None of the values below was calculated or measured; each is a machine-learned estimate of what the named method would yield. Some random noise has been added.

The entry for Mo(110) on LaAlO3(10-14) with chlorine at 7.4 atoms per nm² between them (remark: this method failed a lab check: a work of adhesion's change between two substrates) records the ML-predicted r2SCAN+rVV10 relaxed separation work (lower of the values for leaving the impurity on the film or on the substrate) as 0.3 J/m^2.
Within ML-predicted r2SCAN, the relaxed work of separation (cost per unit area of detaching the film, with the impurity on the more favourable face) for CuPd(110)/YVO4(100) with a sheet density of 3.4e14 carbon atoms per cm² between film and substrate (remark: not checked against measurements) comes to 0.6 J/m^2.
Based on ML-predicted r2SCAN+rVV10, the work of separation for V2C(111) coated with Cu(001), with boron at an areal density of 5.6 nm^-2 at the boundary (remark: this method has passed no lab check, and failed one on pairs that react) is estimated at about 3.93 J/m^2.
ML-predicted r2SCAN+rVV10 puts the relaxed work of separation (cost per unit area of detaching the film, with the impurity on the more favourable face) for an interface holding a sheet density of 1.4e15 fluorine atoms per cm² between Sn(100) and corundum-type Al2O3(0001) (remark: this method failed a lab check: a work of adhesion's change between two substrates) at about 1.6 J/m^2.
Evaluating the interfacial work of separation for Sn(100) bonded to NbN(001) with boron at a coverage of 0.20 ML in between (remark: not checked against measurements) with ML-predicted r2SCAN gives 0.9 J/m^2.
The short answer is that the ML-predicted r2SCAN+rVV10 relaxed interfacial work of separation for an interface holding 1.1e15 zirconium atoms per square centimetre between Cr(110) and β-silicon nitride-type Si3N4(10-10) (remark: this method failed its lab check) is 2.9 J/m^2.
When the W(110)/ThO2(111) junction incorporating 6.5 atoms/nm² of magnesium (remark: not checked against measurements) is treated with ML-predicted r2SCAN, the relaxed work of separation (cost per unit area of detaching the film, with the impurity on the more favourable face) is 1.0 J/m^2.
Within ML-predicted r2SCAN+rVV10, the work of separation after relaxation for a film of RuAl(110) on YB2(10-11) with chlorine at 11.6 atoms per nm² at the interface (remark: this method has passed no lab check, and failed one on pairs that react) comes to about 0.6 J/m^2.
For Cd(0001) on BaWO4(001) with 2.4e14 oxygen atoms per square centimetre between them (remark: this method failed a lab check: a work of adhesion's change between two substrates), the interfacial work of separation (both surfaces relaxed, impurity retained by the one that binds it more strongly) at the ML-predicted r2SCAN+rVV10 level of theory is 0.6 J/m^2.
Our ML-predicted r2SCAN+rVV10 estimate of the impurity-modified work of separation for CuPd(110) on bixbyite-type In2O3(110) with 1.1e15 carbon atoms per square centimetre where the two meet (remark: this method failed a lab check: a work of adhesion's change between two substrates) is 1.23 J/m^2.
With ML-predicted r2SCAN+rVV10, the separation energy per unit area (after relaxation, impurity kept on the side that minimizes the energy) for TiN(001)/Ni2B(101) with silicon at 0.39 monolayer coverage between film and substrate (remark: this method has passed no lab check, and failed one on pairs that react) is 0.88 J/m^2.
